Values estimated by a neural network for materials that may not exist

## Zr2Be2C3 (P63/mmc)
ML-DFT (r2SCAN) results
modulus of rigidity (G): 191 GPa

## film of RbSmSe2(10-14) [R-3m] on dysprosium oxide (110) [Ia-3]
ML-r2SCAN+rVV10 results
remark: this method failed a lab check
work of separation (WoS): 0.90 J/m²

## IrTe2 (C2/m), (20-1) surface
ML-DFT (r2SCAN) results
WF: 4.96 eV

## lanthanum/zinc oxide (0001) metal-semiconductor junction
ML-DFT (r2SCAN) results
energy per unit interface area: -7.06 J/m²

## Be12 Mg3 N12 Sn4 Y1 (R-3m)
ML-DFT (r2SCAN) results
formation energy per atom: -1.06 eV atom⁻¹

## Ba2 Si2 Zr1 (Fm-3m)
ML-r2SCAN+rVV10 results
incompressibility: 40.9 GPa

## Ca3 Cs2 O16 S4 (P2_1/c)
ML-DFT (r2SCAN) results
predicted bandgap energy: 6.31 eV

## Cu1 Ga2 La1 (Cmcm)
ML-DFT (r2SCAN) results
predicted bandgap energy: 0.00 eV

## ordered HgTe0.2Se0.8 (I-4m2)
ML-DFT (r2SCAN) results
bare plasma frequency ω_pl: 0.45 eV

## molybdenum diselenide monolayer/platinum(111)
ML-r2SCAN+rVV10 with HSE06 band edges results
remark: this method failed a lab check
Schottky barrier to the conduction band: 1.02 eV

## amorphous 41.8SnO2-37.3MgO-13Bi2O3-7.9SiO2 (mol%)
ML-r2SCAN+rVV10 results
remark: a learned potential made the glass
material density: 6.06 g/cm³

## beta-Hf, dilute Al solute
ML-DFT (r2SCAN) results
solution energy relative to the elemental solute: -0.55 eV

## La1 Pd1 (Cmcm)
ML-DFT (r2SCAN) results
electron-phonon resistivity at 300 K: 21.7 μΩ·cm

## Pd3 Si4 (C2/m), (100) slab
ML-RPBE results
energy of oxygen adsorption with the revised Perdew–Burke–Ernzerhof (RPBE) functional: -0.47 eV

## amorphous 89.5SiO2-7.2In2O3-3.3B2O3 (mol%)
ML-r2SCAN with HSE06's shift results
remark: a learned potential made the glass; this method failed a lab check
predicted Tauc gap: 5.20 eV

## Ba4Fe2SnBiS4 (P-3m1)
ML-DFT (r2SCAN) results
formation energy per atom: -1.44 eV atom⁻¹

## amorphous Zr88Ta12 alloy
ML-DFT (r2SCAN) results
remark: a learned potential made the glass
material density: 7.50 g/cm³

## KPu2F8 (C2/m)
ML-hybrid DFT (HSE06) results
predicted bandgap energy: 0.00 eV

## Ga0.6Al0.4O1.5/InGaAs2
ML-r2SCAN with hybrid band edges results
remark: a learned potential made the glass; this method failed a lab check
conduction-band edge of Ga0.6Al0.4O1.5 above that of InGaAs2: 1.38 eV

## Sb3Tl gate on zirconia
ML-DFT (r2SCAN) results
remark: a learned potential made the glass
ideal work of separation with unrelaxed surfaces: 0.34 J/m²

## Co2 Ge1 Se4 Sr1 (I222)
ML-hybrid DFT (HSE06) results
predicted bandgap energy: 1.35 eV

## Fe4 Ge1 In3 Si10 (P6mm)
ML-DFT (r2SCAN) results
orientation-averaged linear expansion coefficient α(300 K): 9.9 ×10⁻⁶ K⁻¹

## hafnium diselenide monolayer/molybdenum disilicide (110)
ML-r2SCAN+rVV10 with HSE06 band edges results
remark: this method failed a lab check
Schottky barrier to the conduction band: 0.22 eV

## aluminum arsenide/ZnTe0.25Se0.75 heterostructure (substrate: GaAs(110))
ML-HSE06 + spin-orbit coupling results
remark: this method failed a lab check
valence-band edge of AlAs above that of ZnSe0.75Te0.25: 0.03 eV

## ordered Hg0.4Cd0.6Se0.2S0.8 (I-4m2), migration of the Cd vacancy, ion charge: 2, path: the easiest
ML-r2SCAN+rVV10 on a learned potential's paths results
activation barrier for hopping: 0.79 eV

## bct In, dilute Bi solute
ML-DFT (r2SCAN) results
solution energy relative to the elemental solute: 0.36 eV

## Y2In/AlGaN2(000-1) metal-semiconductor junction
ML-DFT (r2SCAN) results
energy per unit interface area: -0.13 J/m²

## Bi1 Ga1 O3 (P2_1/c), (100) slab
an ML model of the study of adsorption in HSE06 (starting from r2SCAN's structures) results
energy of adsorption of CO from the Heyd–Scuseria–Ernzerhof (HSE06) functional: -0.06 eV

## o-Zr3N4
ML-DFT (r2SCAN) results
incompressibility: 203 GPa

## BaWO4 (I41/a)
ML-DFT (r2SCAN) results
κ_L (avg., isotopically pure, 300 K, r2SCAN-BTE): 2.51 W/mK

## Br8 Cl16 Ni6 Zn3 (I4mm)
ML-DFT (r2SCAN) results
predicted bandgap energy: 0.00 eV

## MnZnNF (P4/nmm), (100) surface, from the bulk band edges
ML-hybrid DFT (HSE06) results
E_vac − E_VBM: 4.63 eV